A machine-learned model estimated all of the following values to approximate the stated functional; they are not calculations or measurements. Some random noise has been added.

[surrogate r2SCAN] The relaxed separation energy per unit area for Hf-terminated SrHfO3 (101) covered first with 13.6 hydrogen atoms per square nanometre and then with Mo (110) (remark: not checked against measurements) is 0.1 J m-2.
For the W_Ge–Na_Ge center in Ge, the surrogate HSE06 pair binding energy (energy cost of separating the pair) for neutral pair from neutral constituents is 1.7 eV.
Note on Pd on Si's site next to interstitial Fe in diamond cubic Si (Fd-3m): binding energy Eb (> 0 is attractive) for neutral defects with surrogate HSE06 is about 1.80 eV.
Going by surrogate r2SCAN, the relaxed interfacial work of separation for Au (111) on CoSi (110) with 6.2e14 sulfur atoms per square centimetre trapped beneath the film (remark: not checked against measurements) should be about 0.4 J m-2.
If surrogate r2SCAN is used for Mo (110) on Mo-terminated Mo2B (001) with nitrogen at a coverage of 0.44 ML trapped beneath the film (remark: not checked against measurements), the resulting film-substrate work of separation (including relaxation, with the impurity remaining on the surface where it is more stable) is 4.0 J m-2.
Based on surrogate r2SCAN, the solute segregation energy (energy with the dopant at its preferred interface site less that with it in the semiconductor) for an extra cobalt atom between lattice sites at the interface of Pb on Si (111) (remark: an idealized interface) is estimated at -1.3 eV.
For interstitial B next to interstitial F in zinc-blende AlAs (F-43m), the E<sub>bind</sub> for neutral defects (isolated defects minus complex) expected from surrogate HSE06 is about 1.8 eV.
Based on surrogate r2SCAN, the segregation energy (final minus initial energy as the dopant leaves the semiconductor interior for the best interface site) for interstitial tungsten sitting between the Fe3Si film and the SiGe (110) surface (remark: an idealized interface) is estimated at -3.67 eV.
For the P_Si substitutional defect in the interfacial region of BaSi/Si (001) (remark: an idealized interface), the dopant segregation energy (best interface site relative to the semiconductor interior, negative if the interface is preferred) expected from surrogate r2SCAN is -1.85 eV.
Surrogate HSE06 pairing energy for neutral defects (positive means attraction) for a pair made of an interstitial Nb atom and a vacancy on the O sublattice in anatase titanium(IV) oxide (I41/amd, no. 141): about 0.11 eV.
Entry for Tl (0001) on Si2N2O (110) with an amount of carbon equivalent to 0.90 ML where the two meet (remark: this method failed its lab check): surrogate r2SCAN+rVV10 film-substrate work of separation (including relaxation, with the impurity remaining on the surface where it is more stable) = 1.38 J m-2.
Surrogate r2SCAN | indium on a host lattice site at the buried interface of amorphous Y0.9Hf0.1O1.55-covered SiGe3 (001) (remark: an idealized interface; a learned potential made the glass) | interface segregation energy (lowest-energy interface site minus semiconductor bulk site) | about 0.1 eV
Property: incremental interstitial binding energy; system: a single oxygen interstitial bound to the dopant-decorated vacancy Zn4V in diamond-cubic germanium (Fd-3m, cubic) (remark: all defects neutral); surrogate HSE06 value: 2.6 eV.
For copper at an interstitial site bound to the InV complex in Si-I, the capture energy (drop in energy on adding one neutral interstitial to the neutral cluster) expected from surrogate HSE06 is about 2.55 eV.
Next is the Cl_i defect at an interface site in the TiCu2Al (relaxed from COD 1541231)/Si (110) stack (remark: an idealized interface), where surrogate r2SCAN puts the segregation energy (final minus initial energy as the dopant leaves the semiconductor interior for the best interface site) at -2.1 eV.
Surrogate HSE06 | a C-on-O substitution paired with an Y-on-Hf substitution in hafnon (HfSiO4) | binding energy E_b (neutral pair from neutral constituents, positive = bound) | about 1.2 eV
